Surrogate-model predictions

When Pm-3m CoAl(110) deposited on I4/mmm BaO2(001) is calculated with ML-estimated r2SCAN+rVV10 (remark: this method failed a lab check: work of separation), the work of separation W_sep is 3.78 J/m2.

We ran ML-estimated r2SCAN+rVV10 on Zn(0001) on a Ta3N5(110) substrate (remark: this method failed its lab check) and found that its work of separation W_sep is 0.88 J/m2.

When P6/mmm NdGa2(0001) deposited on Ibam SiSe2(100) is calculated with ML-estimated r2SCAN+rVV10 (remark: this method failed a lab check: work of separation), the work of separation W_sep is 1.62 J/m2.

We ran ML-estimated r2SCAN+rVV10 on Fm-3m PrH2(111) deposited on P2/c LuTaO4(010) (remark: this method failed a lab check: work of separation) and found that its work of separation W_sep is 1.03 J/m2.

We ran ML-estimated r2SCAN+rVV10 on Pa-3 PdAs2(100) deposited on F-43m GaSb(100) (remark: this method failed a lab check: work of separation) and found that its work of separation W_sep is 1.24 J/m2.

When I4/mcm V5Si3(101) deposited on P3221 SiO2(10-10) is calculated with ML-estimated r2SCAN+rVV10 (remark: this method failed a lab check: work of separation), the work of separation W_sep is 3.16 J/m2.

We ran ML-estimated r2SCAN+rVV10 on P43212 Y2Ge2O7(001) deposited on Fm-3m KCl(100) and found that its work of separation W_sep is 0.44 J/m2.

We ran ML-estimated r2SCAN+rVV10 on Im-3m Cr(100) deposited on Fd-3m Si(111) (remark: this method failed a lab check: work of separation) and found that its work of separation W_sep is 3.06 J/m2.

When Fm-3m Rh2P(111) deposited on P-3m1 La2O2S(0001) is calculated with ML-estimated r2SCAN+rVV10 (remark: this method failed a lab check: work of separation), the work of separation W_sep is 1.56 J/m2.

We ran ML-estimated r2SCAN+rVV10 on I4/mmm WSi2(110) deposited on Fd-3m LiGa(111) and found that its work of separation W_sep is 1.99 J/m2.

When P63/mmc Ru(0001) deposited on P-3m1 Ac2O3(0001) is calculated with ML-estimated r2SCAN+rVV10 (remark: this method failed a lab check: work of separation), the work of separation W_sep is 1.67 J/m2.

When Pm-3m PrHg(110) deposited on Im-3m V(110) is calculated with ML-estimated r2SCAN+rVV10, the work of separation W_sep is 2.85 J/m2.